Machine-learning estimates, not calculations

monoclinic HfO2 (P21/c), vacancy of Hf next to interstitial Cr; estimated HSE; binding energy (positive if they attract) (v_Hf(-4) + Cr_i(0) → v_Hf–Cr_i(-4)): 1.79 eV
monoclinic zirconium(IV) oxide, W_Zr-Liᵢ complex; ML-estimated HSE; binding energy (positive if they attract) (W_Zr(-1) + Li_i(0) → W_Zr–Li_i(-1)): 0.57 eV
rutile germanium(IV) oxide (No. 136), In_Ge-Si_Ge complex; estimated HSE; binding energy (positive if they attract) (In_Ge(0) + Si_Ge(0) → In_Ge–Si_Ge(0)): 0.21 eV
wurtzite GaN (P63mc), F on N's site next to interstitial N; ML-HSE; binding energy (positive if they attract) (F_N(+2) + N_i(0) → F_N–N_i(+2)): 0.75 eV
α-Al2O3 (R-3c), interstitial Cu next to interstitial F; ML-estimated HSE (remark: shallow levels aren't counted); transition level above valence band (+2/+1): 1.35 eV
Cu2O (Pn-3m), Al on Cu's site next to In on Cu's site; ML-estimated HSE (remark: shallow levels aren't counted); transition level above valence band (+2/+1): 0.95 eV
β-trisilicon tetranitride (No. 176), Re_Si-Re_Si complex; ML-estimated HSE; binding energy (positive if they attract) (between neutral defects): 1.07 eV
indium gallium zinc oxide (No. 10), Nb_Zn-Vac_Zn complex, atomically ordered alloy; surrogate HSE; binding energy (positive if they attract) (Nb_Zn(+2) + v_Zn(-2) → Nb_Zn–v_Zn(0)): 1.97 eV
ordered Hf₀.₅Zr₀.₅O₂ (No. 7), Li_Zr-Sr_Hf complex, atomically ordered alloy; ML-predicted HSE (remark: shallow levels aren't counted); transition level below conduction band (-1/-3): 3.9 eV
LiTaO3 (R3c), Au migration by the interstitial mechanism, rhombohedral, charge +2; surrogate r²SCAN; migration barrier: 1.55 eV
zinc-blende gallium monoarsenide, P_Ga-Si_Ga complex; ML-predicted HSE (remark: shallow levels aren't counted); transition level above valence band (+3/+1): 0.49 eV
zinc-blende ZnTe, vacancy-assisted diffusion of substitutional germanium on zinc sites, q = 0; ML-estimated HSE; migration barrier: 1.69 eV
3C-carborundum (No. 216), Ag_C-Be_C complex; ML-estimated HSE (remark: shallow levels aren't counted); transition level below conduction band (-1/-2): 0.38 eV
zinc-blende Si₀.₅Ge₀.₅ (No. 216), Ni_Ge-Beᵢ complex, atomically ordered alloy; ML-predicted HSE (remark: shallow levels aren't counted); transition level above valence band (0/-1): 0.93 eV
rutile tin(IV) oxide, cobalt interstitial migration, q = +1; estimated r²SCAN; migration barrier: 0.48 eV
bixbyite diindium trioxide, phosphorus interstitial migration, q = +3; estimated r²SCAN; migration barrier: 1.59 eV
diamond-cubic germanium, antimony interstitial migration, q = +3; ML-r²SCAN; migration barrier: 1.42 eV
zircon-type hafnium(IV) silicate, Cuᵢ-Naᵢ complex; surrogate HSE; binding energy (positive if they attract) (Cu_i(-1) + Na_i(-2) → Cu_i–Na_i(-3)): 1.07 eV
rutile titanium(IV) oxide (No. 136), Ca_Ti-Sc_Ti complex; ML-HSE; binding energy (positive if they attract) (Ca_Ti(-2) + Sc_Ti(-1) → Ca_Ti–Sc_Ti(-3)): -0.18 eV
low quartz (silicon(IV) oxide), Cu_Si-F_O complex; estimated HSE; binding energy (positive if they attract) (Fermi level at the conduction band's bottom): -0.31 eV
zincite (zinc monoxide), Crᵢ-Naᵢ complex; ML-HSE; binding energy (positive if they attract) (Cr_i(+1) + Na_i(+1) → Cr_i–Na_i(+2)): -0.32 eV
sphalerite zinc monoselenide, Cl_Se-F_Se complex; estimated HSE; binding energy (positive if they attract) (Cl_Se(+1) + F_Se(+1) → Cl_Se–F_Se(+2)): -0.09 eV
bixbyite yttrium sesquioxide, In_Y-Liᵢ complex; ML-estimated HSE; binding energy (positive if they attract) (between neutral defects): 0.69 eV
zinc-blende boron monoarsenide, Al_B-Nb_B complex; ML-estimated HSE; binding energy (positive if they attract) (between neutral defects): 0.12 eV